Rough figures, taken from calculations and perturbed at random.

The Eb (positive if bound) for neutral pair from neutral constituents that approximate HSE assigns to a Mg_Si-F_i pair in α-quartz SiO2 (No. 154) (remark: Mg_Si–F_i(0) can rearrange into a lower defect; Mg_Si–F_i can rearrange into a lower defect; the host may rearrange around Mg_Si(0); F_i can rearrange into a lower defect) is 1.92 eV.
The approximate HSE number for the Eb (positive if bound) for (V_Si-V_Si)^{-2} from V_Si^{-1} + V_Si^{-1} of a V_Si-V_Si pair in 4H-SiC (remark: v_Si–v_Si(-2) can rearrange into a lower defect; v_Si can rearrange into a lower defect) is about -0.9 eV.
When W migration by the interstitial mechanism in InGaAs2 (P-4m2, ordered zinc-blende, charge +2, unpaired electrons: 2) (remark: The search reached its limit of time before it had tried every likely hop, so a lower path is likelier than usual; If the spin changes on the way, to 4 unpaired electrons, the barrier in HSE06 could be as low as 0.90 eV) is treated with approximate r²SCAN, the upper limit of the migration energy for three-dimensional diffusion is about 1.41 eV.
The energy of segregation from the silicon interior to the interface obtained with approximate r²SCAN for Sn in place of Ge or Si at the interface of Ge on Si(001) (0.84×10¹⁴ per cm²) is -0.01 eV.
For Pd migration by the vacancy mechanism in Nb (Im-3m, bcc, on Nb's site, paired with a vacancy of Nb), the Ea for diffusion at the approximate r²SCAN level of theory is about 3.43 eV.
Based on approximate HSE06 with spin–orbit coupling, the electron barrier height shift for substitutional As on Si site 3 (6 Ti and 2 Si neighbors) in layer 1 of the a-Ti0.50Si0.50/Si interface (sample 11) is estimated at -0.06 eV.
Note on Sc on Hf's site next to Sn on Hf's site in monoclinic HfO2 (P21/c): (+2/0) charge transition level above the VBM with approximate HSE is 0.48 eV.
Note on Nb3La on amorphous ZrO2 (remark: a learned potential made the glass; doubtful): Schottky barrier height for holes with approximate r²SCAN with HSE06 band edges is about 4.00 eV.
According to approximate HSE, the migration barrier within the (0 0 1) plane for Ca_i diffusion in wurtzite GaN (No. 186, +2 charge state) equals about 1.5 eV.
Note that the approximate HSE06 with spin–orbit coupling barrier height for electrons going from Ge to Zn0.1875Mg0.8125S0.9375Te0.0625 for Ge/Zn0.1875Mg0.8125S0.9375Te0.0625 on GaAs(110) (remark: this method failed a lab check: barrier for electrons) is 0.42 eV.
Result for vacancy-mediated Cu diffusion on the Ni sublattice in orthorhombic NiSi (No. 62), approximate r²SCAN level, highest saddle-point energy for solute jumps: 2.1 eV.
The short answer is that the approximate HSE06 with spin–orbit coupling barrier height for holes going from In0.0625Ga0.9375P to AlP0.9375Sb0.0625 for the In0.0625Ga0.9375P/AlP0.9375Sb0.0625 heterojunction, coherently strained to (001)-oriented AlP is about 0.23 eV.
The approximate r²SCAN upper limit of the migration energy for three-dimensional diffusion for vacancy-mediated Ti diffusion on the Ga sublattice in wurtzite GaN (No. 186, -2 charge state) is about 2.64 eV.
Approximate r²SCAN | vacancy-mediated In diffusion on the Ge sublattice in rutile GeO2 (No. 136, -5 charge state) (remark: The guest and the vacancy have formal charges of one sign, so they may repel, and be kept together only by the definition) | upper-bound migration barrier for 2D percolation within the (1 1 0) plane | about 3.6 eV
The predicted migration barrier within the (0 0 1) plane for Sn_i diffusion in wurtzite GaN (No. 186, +4 charge state) (remark: In r2SCAN a form with the displaced host atom further from the guest, or the host further rearranged, lies up to 0.5 eV below the lowest compact form), using approximate r²SCAN, is about 2.0 eV.
Approximate r²SCAN predicts the upper-bound migration barrier for 2D percolation within the (1 0 -1) plane for La_i diffusion in ordered crystalline InGaZnO4 (No. 10, +3 charge state) (remark: In r2SCAN another form that isn't compact lies up to 0.5 eV below the one that the barrier counts from) to be 2.4 eV.
